# Learned estimates of DFT results for real and hypothetical materials

RbLiHgS2 (I-4m2) by ML-DFT-HSE06 -> predicted bandgap 2.02 eV
Li6AsBr3 (Ibca), Br vacancy by ML-r2SCAN with HSE06 band edges (remark: further charges may be stable) -> (-/0) defect level above the top of the valence band 2.51 eV
Ge₁₆As₅₅Te₂₉ glass (at.%) by an ML model of a learned potential -> mass density 5.01 g/cc
Rh(100)/1L-PtSe₂ junction by ML-r2SCAN+rVV10 -> unrelaxed work of separation W_sep 1.95 J m-2